tetragonal Cs2Be2Te3 in No. 87; ML-r²SCAN+rVV10; modulus of rigidity (G) 10.4 GPa
triclinic Pb24CoTe7O48 in No. 2; ML-r²SCAN; modulus of rigidity (G) 25.7 GPa
Ba2Rh4SnSb3 in P-4m2; ML-r²SCAN; modulus of rigidity (G) 32.0 GPa
rhombohedral TlScS2 in No. 166; ML-r²SCAN+rVV10; modulus of rigidity (G) 33.6 GPa
hexagonal Mn2PtTe6 in No. 187; ML-r²SCAN+rVV10; modulus of rigidity (G) 16.0 GPa
Mg6TaSb2N9 in C2/m; ML-r²SCAN; modulus of rigidity (G) 138 GPa
NaSr3SnSe3 in P-42m; ML-r²SCAN; modulus of rigidity (G) 21.3 GPa
hexagonal Pa4TiMo in No. 191; ML-r²SCAN; modulus of rigidity (G) 63 GPa